Formula & Symmetry & System & Theory & Remark & Result \\
\hline
LiAuTl & P63/mmc & neutral Au vacancy, Au-rich & ML-r²SCAN & - & E$_{form}$ 0.59 eV \\
IrPbEu$_{3}$ & Pm-3m & (211) surface plane & ML-r²SCAN & - & E$_{vac}$ − E$_{F}$ 2.71 eV \\
crystalline HfZrN2 on amorphous ZrO2 & - & - & ML-r²SCAN & a learned potential made the glass & unrelaxed work of adhesion 2.41 J/m² \\
V$_{2}$Hf & Fd-3m & vacancy-mediated vanadium self-diffusion, path: the easiest & ML-r2SCAN on a learned potential's paths & - & activation barrier for hopping 0.47 eV \\
LaIr2 on GaN(0001) & - & - & ML-r²SCAN & - & specific interface energy γ$_{i}$ 1.29 J/m² \\
ErPt$_{3}$–AlP(110) interface & - & - & ML-r2SCAN with HSE06 band edges & this method failed a lab check; 4f levels left out & electron injection barrier 0.81 eV \\
IrFe$_{3}$P$_{8}$ & P2/m & (001) surface plane & ML-r²SCAN & - & E$_{vac}$ − E$_{F}$ 5.12 eV \\
Hf$_{2}$As$_{2}$O$_{9}$ & C2/c & - & ML-r²SCAN & - & ΔE$_{f}$ -2.47 eV/atom \\
RbTa$_{2}$AsS$_{10}$ & Pc & - & ML-r²SCAN & - & valence-band hole effective mass 4.5 m0 \\
Hg$_{2}$RhY & Cmcm & (112) surface plane & ML-r²SCAN & - & E$_{vac}$ − E$_{F}$ 3.95 eV \\
Ho$_{2}$TeSe$_{2}$ & Immm & (011) surface plane & ML-r2SCAN+rVV10 & 4f levels left out & E$_{vac}$ − E$_{VBM}$ 5.86 eV \\
1L-SnSe/VN(100) & - & - & ML-r2SCAN+rVV10 with HSE06 band edges & this method failed a lab check & electron injection barrier 0.40 eV \\
Al$_{5}$Ti$_{2}$Sc & I4/mmm & - & ML-r2SCAN, quasi-harmonic to first order & - & mean linear thermal expansion coefficient at room temperature from r2SCAN 10.3 ×10⁻⁶ K⁻¹ \\
In3GaO6 & Ia-3 & Mg on In's site, in the growth that favours it most & ML-r2SCAN with HSE06 band edges & further charges may be stable & defect formation energy at mid-gap 1.42 eV \\
Cu$_{2}$SrP$_{4}$ & I4/mmm & - & ML-r²SCAN & - & ħω_p 2.81 eV \\
Ta$_{2}$Pb$_{6}$O$_{11}$ & P1 & - & ML-r²SCAN & - & electronic contribution to the dielectric constant 5.44 \\
TiNiCo glass (atomic ratio Ti:Ni:Co = 74:21:5) & - & - & ML-r²SCAN & a learned potential made the glass; the modulus is about 15% above a fully relaxed glass's & E 96 GPa \\
Ir$_{2}$Si–diamond(001) interface & - & - & ML-r2SCAN with HSE06 band edges & this method failed a lab check & electron injection barrier 4.72 eV \\
Re(0001) coating on Ca-ended CaTiO$_{3}$(010) & - & - & ML-r2SCAN+rVV10 with HSE06 band edges & - & electron injection barrier 0.72 eV \\
Sr2BaGe2N2 & P21/m & (110) surface & ML-r²SCAN & - & E$_{vac}$ − E$_{F}$ 2.51 eV \\
VMg$_{3}$CaAs$_{3}$O$_{14}$ & C2/m & vanadium vacancy (Vac$_\text{V}$), in the growth limit that most favours this defect & ML-r2SCAN with HSE06 band edges & further charges may be stable & defect formation energy at mid-gap 6.67 eV \\
Nb$_{3}$Si & Pm-3m & (110) surface plane & ML-r²SCAN & - & specific surface energy 2.18 J/m² \\
PtB$_{26}$N$_{27}$ & P1 & - & ML-r2SCAN+rVV10 & - & valence-band hole effective mass 4.0 m0 \\
Nd4Si2PO8Cl & P21/m & - & ML-GGA-PBEsol & 4f levels left out & predicted band gap E$_{g}$ 1.97 eV \\
C$_{5}$H$_{4}$N$_{2}$O$_{5}$Pb & P2$_{1}$/c & - & ML-r2SCAN+rVV10 & - & incompressibility 31.6 GPa \\
C$_{10}$H$_{12}$Br$_{4}$N$_{2}$Pb & P2$_{1}$ & - & ML-r2SCAN+rVV10 & - & valence-band hole effective mass 0.92 m0 \\
CaSiP$_{2}$ & I-42d & P vacancy (V$_\text{P}$) & ML-DD-RSH-CAM & further charges may be stable & trap level E$_{t}$ − E$_{v}$ (0/−1) 1.37 eV \\
Pt$_{2}$FeMn$_{3}$ & Cmmm & - & ML-r²SCAN & - & shear modulus 83 GPa \\
Cd in Rh at 900 K & - & - & ML-r²SCAN & - & GB segregation free energy -0.58 eV \\
AlAsSe$_{3}$ & P2$_{1}$ & - & ML-HSE & - & predicted band gap E$_{g}$ 2.19 eV \\
MgCa$_{5}$S$_{6}$ & C2/m & - & ML-r2SCAN, quasi-harmonic to first order & - & mean linear thermal expansion coefficient at room temperature from r2SCAN 14.1 ×10⁻⁶ K⁻¹ \\
Zr$_{3}$InN$_{5}$ & Pm & - & ML-r²SCAN & - & incompressibility 178 GPa \\